Li2Se(110)/ZrTe5(010) interface / ML-r2SCAN+rVV10 (remark: this method failed a lab check) / work of separation W_sep 0.2 J/m²
cubic GeTe(111)/cubic GeTe(110) interface / ML-r2SCAN+rVV10 (remark: this method failed a lab check) / work of separation W_sep 0.6 J/m²